Estimated by a model fitted to DFT

formula  method  remark  ideal work of separation [J m-2]
P6_3/mmc V2GaC(0001) on top of P4/mmm PdHg(101)  ML-estimated r2SCAN+rVV10  -  3.92
Im-3m Cr(111) on top of P4_2/mnm MoO2(101)  ML-estimated r2SCAN+rVV10  -  3.23
P-4m2 AlGaAs2(112) [zincblende (110)] on top of R-3m KYS2(10-14)  ML-estimated r2SCAN+rVV10  -  0.6
Fm-3m ThSe(100) on top of Fd-3m MgCu2(110)  ML-estimated r2SCAN+rVV10  -  1.82
P-62m CaAgAs(0001) on top of I4/mmm Ba2PbO4(112)  ML-estimated r2SCAN+rVV10  -  1.58
Fm-3m PtIn2(110) on top of Pm-3m KTaO3(110)  ML-estimated r2SCAN+rVV10  this method failed a lab check: work of separation  0.83
Fm-3m Co2FeSi(110) on top of Pnma Ca3AsN(100)  ML-estimated r2SCAN+rVV10  this method failed a lab check: work of separation  1.66
Pnnm NiSb2(010) on top of R32 Ni3S2(10-11)  ML-estimated r2SCAN+rVV10  -  1.22
P4_2/mnm MgTa2O6(101) on top of R-3c AlF3(10-14)  ML-estimated r2SCAN+rVV10  -  1.28
Im-3m Fe(100) on top of Im-3m Nb(111)  ML-estimated r2SCAN+rVV10  -  4.5
I4/mcm Fe2B(101) on Im-3m Fe(110)  ML-estimated r2SCAN+rVV10  -  4.54
Fm-3m Au(111) on top of C2/m TaSb2(001)  ML-estimated r2SCAN+rVV10  -  2.6
Fm-3m Ba2MgWO6(100) on top of Cmme Pb2OClF(010)  ML-estimated r2SCAN+rVV10  -  0.53
P4/mmm NbRu(111) on R-3m SrNiF6(11-20)  ML-estimated r2SCAN+rVV10  this method failed a lab check: work of separation  4.5
Fm-3m TiC(100) on top of Fm-3m SrS(100)  ML-estimated r2SCAN+rVV10  this method failed a lab check: work of separation  0.68
P2_1/c Ca3WO6(10-1) on top of Pm-3m TlBr(110)  ML-estimated r2SCAN+rVV10  -  1.01
P6_3/mmc Mg(10-11) on top of Fm-3m Pt(111)  ML-estimated r2SCAN+rVV10  -  3.87
Pnma MoGe2(001) on top of Pn-3m SiC2N4(110)  ML-estimated r2SCAN+rVV10  this method failed a lab check: work of separation  0.77
P2_1/m ZrSe3(101) on top of Cmc2_1 Bi2SiO5(100)  ML-estimated r2SCAN+rVV10  -  0.59
I-42d CuGaSe2(110) on top of Fm-3m Na2Se(110)  ML-estimated r2SCAN+rVV10  -  0.48
P6/mmm NbAu2(10-10) on top of Pm-3m YMg(111)  ML-estimated r2SCAN+rVV10  -  3.89
P-62m Pd2Ge(10-10) on top of Fm-3m Al(111)  ML-estimated r2SCAN+rVV10  -  3.02
P42/mnm TaO2(100) on Pca21 ZrO2(100)  ML-estimated r2SCAN+rVV10  this method failed a lab check: work of separation  1.98
Pm-3m TbMg(100) on top of Pm-3n Nb3Pt(100)  ML-estimated r2SCAN+rVV10  -  3.45